Surrogate-model predictions

ML-estimated r²SCAN+rVV10 gives Pbcn MgNb2O6(100) on Pnma LaRhO3(110) a work of separation of 2.58 J m-2. ML-estimated r²SCAN+rVV10 predicts that MoP (10-10) with a Zr3Te (100) overlayer has a work of separation of 3.06 J m-2. ML-estimated r²SCAN+rVV10 predicts that TlF (100) with a Ca3BN3 (110) overlayer has a work of separation of 0.41 J m-2. ML-estimated r²SCAN+rVV10 gives rhombohedral GeTe (11-20) with a Ta2N (10-10) overlayer (remark: this method failed a lab check: work of separation) a work of separation of 2.36 J m-2. ML-estimated r²SCAN+rVV10 predicts that P63/mmc RhTe(10-10) on Pnma CaSnO3(100) (remark: this method failed a lab check: work of separation) has a work of separation of 0.56 J m-2. ML-estimated r²SCAN+rVV10 predicts that the Al3Sc (111)/SnO2 (110) (rutile type) interface (remark: this method failed a lab check: a work of adhesion's change between two substrates) has a work of separation of 2.24 J m-2. ML-estimated r²SCAN+rVV10 gives Cu3VS4 (100) with a LiCl (100) overlayer a work of separation of 0.45 J m-2. ML-estimated r²SCAN+rVV10 gives ThOS (001) with a Ni3Sn4 (001) overlayer (remark: this method failed a lab check: work of separation) a work of separation of 0.89 J m-2.